| compound | symmetry | case | method | remark | result |
|---|---|---|---|---|---|
| CdZnS2 | Pna21 | Co on Cd's site, in the growth that favours it most | ML-r²SCAN with HSE06 band edges | further charges may be stable | formation energy with Fermi level in mid gap 0.15 eV |
| ordered Ga<sub>0.5</sub>Al<sub>1.5</sub>O<sub>3</sub> | #2 | Li interstitial defect (Li<sub>i</sub>) | an ML model of the study of a defect (r²SCAN, against HSE06's band edges) | further charges may be stable | defect's formation energy in mid-gap, under the growth that favours it 1.05 eV |
| MgCd4Se5 | R3m | Al on Cd's site, in the growth that favours it most | ML-r²SCAN+rVV10 with HSE06 band edges | further charges may be stable | formation energy with Fermi level in mid gap -0.52 eV |
| SrB<sub>2</sub>O<sub>4</sub> | #60 | O-site N (N<sub>O</sub>), at the defect's most favorable μ limit | ML-r²SCAN with HSE06 band edges | further charges may be stable | formation energy with Fermi level in mid gap 2.03 eV |
| Cu<sub>3</sub>LaAl<sub>2</sub>Se<sub>6</sub> | #5 | Al-site Mn (Mn<sub>Al</sub>), at the defect's most favorable μ limit | ML-r²SCAN with HSE06 band edges | further charges may be stable | formation energy with Fermi level in mid gap -0.18 eV |
| ZrI<sub>2</sub> | #11 | Zn interstitial defect (Zn<sub>i</sub>), at the defect's most favorable μ limit | ML-r²SCAN+rVV10 with HSE06 band edges | further charges may be stable | formation energy with Fermi level in mid gap 1.40 eV |
| KNaSiO<sub>3</sub> | #218 | O vacancy defect (Vac<sub>O</sub>), at the defect's most favorable μ limit | ML-r²SCAN with HSE06 band edges | further charges may be stable | formation energy with Fermi level in mid gap 0.84 eV |
| CdAl<sub>4</sub>As<sub>4</sub>Se | #160 | Al-site Mg (Mg<sub>Al</sub>), at the defect's most favorable μ limit | ML-r²SCAN with HSE06 band edges | further charges may be stable | formation energy with Fermi level in mid gap 0.45 eV |
| ordered BaSe<sub>0.5</sub>S<sub>0.5</sub> | #166 | S-site F (F<sub>S</sub>), at the defect's most favorable μ limit | ML-r²SCAN+rVV10 with HSE06 band edges | further charges may be stable | formation energy with Fermi level in mid gap -0.58 eV |
| Mn<sub>2</sub>CdSnTe<sub>3</sub>S | #8 | Te-site Br (Br<sub>Te</sub>), at the defect's most favorable μ limit | ML-r²SCAN+rVV10 with HSE06 band edges | further charges may be stable | formation energy with Fermi level in mid gap 0.71 eV |
| Sr<sub>3</sub>B<sub>2</sub>S<sub>6</sub> | #15 | Sr antisite on the B site (Sr<sub>B</sub>), at the defect's most favorable μ limit | ML-r²SCAN+rVV10 with HSE06 band edges | further charges may be stable | formation energy with Fermi level in mid gap 2.22 eV |
| Cu6ZrO8 | Fm-3m | Sb on Zr's site | an ML model of the study of a defect (r²SCAN, against HSE06's band edges, with one trapped carrier's self-interaction removed) | further charges may be stable | defect's formation energy in mid-gap, under the growth that favours it 0.00 eV |
| Ti<sub>7</sub>Sn<sub>3</sub>O<sub>20</sub> | #65 | Ti-site Al (Al<sub>Ti</sub>) | an ML model of the study of a defect (r²SCAN, against HSE06's band edges) | further charges may be stable | defect's formation energy in mid-gap, under the growth that favours it 0.35 eV |
| Ba<sub>3</sub>ZnSb<sub>2</sub>O<sub>9</sub> | #194 | O-site Co (Co<sub>O</sub>), at the defect's most favorable μ limit | ML-r²SCAN with HSE06 band edges | further charges may be stable | formation energy with Fermi level in mid gap 2.41 eV |
| AgScV2Te4 | P2/m | Si on V's site, in the growth that favours it most | ML-r²SCAN+rVV10 with HSE06 band edges | further charges may be stable | formation energy with Fermi level in mid gap 1.38 eV |
| RbAlTl<sub>2</sub>TeSe<sub>4</sub> | #24 | S interstitial defect (S<sub>i</sub>) | an ML model of the study of a defect (r²SCAN+rVV10, against HSE06's band edges) | further charges may be stable | defect's formation energy in mid-gap, under the growth that favours it 1.04 eV |
| LaTa<sub>3</sub>O<sub>9</sub> | #12 | Ta-site Sn (Sn<sub>Ta</sub>), at the defect's most favorable μ limit | ML-r²SCAN with HSE06 band edges | further charges may be stable | formation energy with Fermi level in mid gap 0.69 eV |
| Ag<sub>2</sub>CdSnS<sub>4</sub> | #121 | Sn-site vanadium, at the defect's most favorable μ limit | ML-r²SCAN+rVV10 with HSE06 band edges | further charges may be stable | formation energy with Fermi level in mid gap 0.82 eV |
| FrRbAt<sub>2</sub>O<sub>6</sub> | #6 | Ge interstitial defect (Ge<sub>i</sub>), at the defect's most favorable μ limit | ML-r²SCAN with HSE06 band edges | further charges may be stable | formation energy with Fermi level in mid gap 3.38 eV |
| InGa<sub>3</sub>Se<sub>5</sub> | #1 | Se-site I (I<sub>Se</sub>), at the defect's most favorable μ limit | ML-r²SCAN+rVV10 with HSE06 band edges | further charges may be stable | formation energy with Fermi level in mid gap 1.15 eV |
| Ag2PtCl6 | Fm-3m | O on Cl's site, in the growth that favours it most | ML-r²SCAN+rVV10 with HSE06 band edges | further charges may be stable | formation energy with Fermi level in mid gap 1.69 eV |
| SnSb<sub>4</sub>Se<sub>7</sub> | #11 | Sb vacancy defect (Vac<sub>Sb</sub>), at the defect's most favorable μ limit | ML-r²SCAN+rVV10 with HSE06 band edges | further charges may be stable | formation energy with Fermi level in mid gap 0.18 eV |
| ordered Cd<sub>0.2</sub>Mg<sub>0.8</sub>S | #119 | Cd-site Y (Y<sub>Cd</sub>) | an ML model of the study of a defect (r²SCAN+rVV10, against HSE06's band edges) | further charges may be stable | defect's formation energy in mid-gap, under the growth that favours it 0.67 eV |
| BaCu<sub>6</sub>Ge<sub>2</sub>S<sub>8</sub> | #57 | S-site O (O<sub>S</sub>), at the defect's most favorable μ limit | ML-r²SCAN with HSE06 band edges | further charges may be stable | formation energy with Fermi level in mid gap 0.64 eV |
| Ba2BiInS5 | Cmc21 | Sb on Bi's site, in the growth that favours it most | ML-r²SCAN+rVV10 with HSE06 band edges | further charges may be stable | formation energy with Fermi level in mid gap 0.13 eV |
| ScAsO<sub>4</sub> | #141 | Sc-site Pm (Pm<sub>Sc</sub>) | an ML model of the study of a defect (r²SCAN+rVV10, against HSE06's band edges) | further charges may be stable | defect's formation energy in mid-gap, under the growth that favours it 0.53 eV |
| SnO2 | P42/mnm | Al on Sn's site, in the growth that favours it most | ML-r²SCAN with HSE06 band edges | further charges may be stable | formation energy with Fermi level in mid gap 1.76 eV |
| Sc<sub>2</sub>O<sub>2</sub>(SO<sub>4</sub>) | #15 | Cu interstitial defect (Cu<sub>i</sub>) | an ML model of the study of a defect (r²SCAN, against HSE06's band edges) | further charges may be stable | defect's formation energy in mid-gap, under the growth that favours it 3.10 eV |
| ordered Ba<sub>0.5</sub>Sr<sub>0.5</sub>O | #166 | Ag interstitial defect (Ag<sub>i</sub>) | an ML model of the study of a defect (r²SCAN, against HSE06's band edges, with one trapped carrier's self-interaction removed) | further charges may be stable | defect's formation energy in mid-gap, under the growth that favours it 3.37 eV |
| CO2 | Pa-3 | N on O's site | an ML model of the study of a defect (r²SCAN+rVV10, against HSE06's band edges) | further charges may be stable | defect's formation energy in mid-gap, under the growth that favours it 3.97 eV |
| stannite Cu<sub>2</sub>BeSnS<sub>4</sub> | - | Cu-site Mg (Mg<sub>Cu</sub>), at the defect's most favorable μ limit | ML-r²SCAN with HSE06 band edges | further charges may be stable | formation energy with Fermi level in mid gap 0.64 eV |
| GdP<sub>5</sub> | #11 | Gd vacancy defect (Vac<sub>Gd</sub>), at the defect's most favorable μ limit | ML-r²SCAN with HSE06 band edges | further charges may be stable | formation energy with Fermi level in mid gap 3.19 eV |